Surrogate-model predictions for possibly hypothetical materials (not simulated directly):

ML-r2SCAN with hybrid band edges predicts that the interface between a-Ti₀.₆Ca₀.₄O₁.₁₆N₀.₂₉ and monolayer WS₂ (remark: a learned potential made the glass; this method failed a lab check) has a conduction band offset (Ti₀.₆Ca₀.₄O₁.₁₆N₀.₂₉ relative to WS₂) of 1.70 eV. ML-r2SCAN+rVV10 with HSE06 band edges predicts that monolayer WSSe (Se side down) on Cu3Au(111) (remark: this method failed a lab check) has a barrier height ΦBn of 0.91 eV. ML-HSE06 predicts that the (212) surface of CsRbBaSnO3 in P-1 (from the bulk band edges) has a VBM depth below vacuum of 3.08 eV. ML-r²SCAN gives MnFeGa₂(101) in I4/mmm, tetragonal a WF of 4.28 eV. ML-r2SCAN+rVV10 gives amorphous As₁₇Ge₄₈Si₃₁Te₄ (remark: a learned potential made the glass) a Young's modulus E of 78 GPa. ML-r2SCAN+rVV10 predicts that amorphous Ta53Ga33Si14 oxide (remark: a learned potential made the glass) has a formation energy of -2.72 eV/atom. ML-r²SCAN predicts that BaPt2Ge2 in P21/c has an intraband plasma frequency of 2.47 eV. ML-r2SCAN+U predicts that FeGeWO₆ in P4₂nm, tetragonal has a CBM effective mass of 2.9 m0. ML-r2SCAN+U and HSE06 gives Ca4NiO5 in Pmma a static dielectric constant ε0 of 14.7. ML-r²SCAN predicts that Hf₆MnFe₁₇Pt₈(118) in I4mm, tetragonal has a γ_surf of 2.23 J/m². ML-r²SCAN gives Ba₂ZrNbPo₆(210) in Fm3̄m, cubic a WF of 3.95 eV. ML-r²SCAN predicts that amorphous Si₀.₅₃Ti₀.₃₆Ca₀.₁₁O₁.₈₉ (remark: a learned potential made the glass) has a zero-frequency dielectric constant of 9.1.